Q: What does ML-r²SCAN give for amorphous 64.9SiO2–28.4Al2O3–6.8Y2O3 (mol%) (remark: a learned potential made the glass)?
A: The estimated gap with tail states is 4.57 eV.

Q: What does ML-r²SCAN give for amorphous Si90Sc10 oxide (remark: a learned potential made the glass)?
A: The estimated gap with tail states is 4.82 eV.

Task: estimate the ML-r2SCAN+D3 result for a-As29S58Te13 (remark: a learned potential made the glass).
Answer: estimated energy gap excluding band tails 1.67 eV

Task: estimate the ML-HSE06 result for amorphous 96.4SiO2–3.6Y2O3 (mol%) (remark: a learned potential made the glass).
Answer: estimated gap with tail states 6.26 eV

Q: What does ML-HSE06 give for a-Ti0.34Y0.34Si0.32O0.934N0.597 (remark: a learned potential made the glass)?
A: The estimated gap with tail states is 3.29 eV.

Q: What does ML-r2SCAN+D3 give for a-Sb30Si23Se47 (remark: a learned potential made the glass)?
A: The estimated energy gap excluding band tails is 1.50 eV.

Task: estimate the ML-HSE06 result for amorphous Y46La31Te23 oxynitride with 22% N (remark: a learned potential made the glass).
Answer: estimated gap with tail states 3.32 eV

Q: What does ML-r²SCAN give for amorphous 79.5TeO2–16.3La2O3–4.2Al2O3 (mol%) (remark: a learned potential made the glass)?
A: The estimated gap with tail states is 2.73 eV.

Task: estimate the ML-HSE06 result for a-Ge20Ga14Te66 (remark: a learned potential made the glass).
Answer: estimated energy gap excluding band tails 1.31 eV

Q: What does ML-r2SCAN+D3 give for a-Sb26Ge15S59 (remark: a learned potential made the glass)?
A: The estimated energy gap excluding band tails is 1.99 eV.

Task: estimate the ML-r²SCAN result for a-Si0.43Y0.39Al0.18O0.894N0.548 (remark: a learned potential made the glass).
Answer: estimated gap with tail states 3.40 eV

Q: What does ML-r²SCAN give for amorphous S66Ta25Al9 oxide (remark: a learned potential made the glass)?
A: The estimated gap with tail states is 3.49 eV.

Q: What does ML-r2SCAN+D3 give for amorphous Ge30Ga7Se51Te12 (remark: a learned potential made the glass)?
A: The estimated energy gap excluding band tails is 1.42 eV.

Q: What does ML-r2SCAN+D3 give for a-Ga23Ge14Se41Te22 (remark: a learned potential made the glass)?
A: The estimated energy gap excluding band tails is 1.44 eV.

Task: estimate the ML-HSE06 result for a-Si0.83Mg0.11Ti0.06O1.519N0.247 (remark: a learned potential made the glass).
Answer: estimated gap with tail states 3.73 eV

Q: What does ML-r2SCAN+D3 give for amorphous Ga10Si12Se55Te23 (remark: a learned potential made the glass)?
A: The estimated energy gap excluding band tails is 1.32 eV.